Surrogate-model predictions

monoclinic HfO2 (space group P21/c), substitutional cadmium on the hafnium sublattice paired with a F_O substitution by ML-estimated HSE06 (remark: shallow levels aren't counted) => energy of the 0/-1 transition above the valence band top 0.88 eV
HfZrO4 (space group Pc), Y on Hf's site next to interstitial Cu, an ordered alloy by estimated HSE06 => pair binding energy (Y_Hf(0) + Cu_i(+2) → Y_Hf–Cu_i(+2)) 0.5 eV
fluorite CaF2, single N atom replacing F paired with Ge at a site normally held by Ca at nearest-neighbour distance by ML-predicted HSE06 => charge-conserving binding energy for Ge_Ca(0) + N_F(-2) → Ge_Ca–N_F(-2) 1.77 eV
bulk 2H-MoS2, extra, interstitial fluorine atom beside carbon replacing a sulfur atom by estimated HSE06 (remark: shallow levels aren't counted) => thermodynamic charge transition level (-1/-2) from the valence band 1.31 eV
InGaZnO4 (space group P2/m), nearest-neighbor pair of titanium substituting for zinc and tin in place of one gallium atom, an ordered alloy by estimated HSE06 => binding energy with the Fermi level at mid-gap -0.6 eV
wurtzite AlN (space group P63mc), nearest-neighbor pair of interstitial Na and Ta in place of one Al atom by ML-predicted HSE06 (remark: shallow levels aren't counted) => location of ε(+2/+1) above the valence band edge 3.62 eV
wurtzite ZnO (space group P63mc), first-neighbour pair formed by one Ti atom in place of a host Zn atom and interstitial Cu by ML-HSE06 (remark: shallow levels aren't counted) => energy of the +4/+3 transition below the conduction band bottom 2.36 eV
zinc-blende aluminium arsenide, diffusion of interstitial vanadium, neutral by estimated DFT-r2SCAN => migration barrier 1.48 eV
C, diffusing O interstitials [0], diamond-cubic by surrogate HSE06 => rate-limiting migration barrier 3.73 eV
bixbyite Y2O3, Se_O with a neighbouring V_O with charge 0 by ML-estimated r2SCAN => energy barrier for diffusion (excluding formation) 3 eV
alpha-quartz SiO2 (space group P3221), As_O-Nb_Si pair by ML-HSE06 => binding energy of the pair in charge state 0 2.67 eV
bulk hexagonal BN, one C atom in place of a host N atom adjacent to Na substituting for B by estimated HSE06 => binding energy for C_N(0) + Na_B(0) → C_N–Na_B(0) 1.48 eV
YF3 (space group Pnma), Cd_int with charge +2, orthorhombic by ML-HSE06 => hopping barrier for long-range diffusion 1.47 eV
germanium, nearest-neighbor pair of interstitial iron and aluminum at a germanium site by ML-predicted HSE06 => binding energy (positive if they attract) (Al_Ge(-1) + Fe_i(+1) + h⁺ → Al_Ge–Fe_i(+1)) 0.59 eV
β-Ga2O3, Fe on Ga's site next to Ti on Ga's site by estimated HSE06 => pair binding energy at total charge -1 0.04 eV
zinc-blende InP, single Na atom replacing In immediately neighbouring Si on the In sublattice by ML-predicted HSE06 (remark: shallow levels aren't counted) => position of the +1/0 level above the VBM 0.01 eV